Predictions of a model fitted to DFT for possibly hypothetical materials (not calculations):

We ran ML-r²SCAN on AgSc5S8 (space group C2/m, monoclinic) and found that its estimated bandgap is 1.19 eV.
We ran ML-r²SCAN on Ba2CdAl7 (space group P-4m2, tetragonal) and found that its estimated bandgap is 0.00 eV.
When MgZn6Ga8 (space group R-3, rhombohedral) is calculated with ML-r²SCAN, the estimated bandgap is 0.00 eV.
When Ca2HfZrP4 (space group P2/m, monoclinic) is calculated with ML-r²SCAN, the estimated bandgap is 0.00 eV.
When Ac3Ti4Ni4Ge13 (space group Cmmm, orthorhombic) is calculated with ML-r²SCAN, the estimated bandgap is 0.00 eV.
When C12H22Br2 (space group C2/c, monoclinic) is calculated with ML-r2SCAN+rVV10, the estimated bandgap is 4.92 eV.
We ran ML-r2SCAN+U on MnTiSe4 (space group Pmn2_1, orthorhombic) and found that its estimated bandgap is 0.00 eV.
When Y4SiTeS2 (space group P2/m) is calculated with ML-r²SCAN, the estimated bandgap is 0.00 eV.